Estimates, from a fitted model

Columns: ML-estimated c lattice parameter [Å]; ML-estimated thermal conductivity λ [W/(m K)]
I41/amd LaGe1.1Si0.9, 15.7 18
P4/nmm CsZnP, 10.3 2.2
NdZn4B4 (neodymium zinc boride) (I41/acd), 12.0 25
P63/mmc Ti2SnPb, 6.7 4.1
Mg-Nd-Pd compound Mg12Nd2Pd (P4/nbm), 6.6 22
Al-Au-Gd compound Al2Au5Gd (I4/mmm), 9.4 20
P63mc SrAuC, 7.1 3.2
I4/mmm C2Li2Te, 8.1 4.6
P4mm Nd0.66TiBi0.34FePbO6, 9.1 1.8
Rb3CoBr5 (rubidium cobalt bromide) (I4/mcm), 11.8 0.76
P42nm CoGaO6S, 8.5 4.6
K6ZnTe4 (potassium zinc telluride) (P63mc), 9.8 0.9
I4/mmm Ag2LiTe2, 10.4 4.5
P63/mcm Sr3Ca3FeN5, 11.7 2.8
Y-Au-Bi compound YAuBi (P63/mmc), 8.7 1.8
I4/mmm La2Ba0.03Sr0.97Cu2O6.03, 15.8 3.0
P63/mmc Cr2PAs, 7.8 6.2
P63mc Hg3PS4O0.03Cl0.97, 8.9 0.45
Sc-Al-Ga compound ScAlGa (P63/mcm), 4.91 24
P-3m1 Ge0.6Sn0.4Bi4S7, 17.3 0.67
P63/mmc Pt3Rh4Te12, 10.1 14
KTmO2 (potassium thulium oxide) (R-3m), 20.3 5.6
KCdSb (potassium cadmium antimonide) (P4/nmm), 8.0 1.6
Na2B3 (sodium boride) (I4/mmm), 12.6 14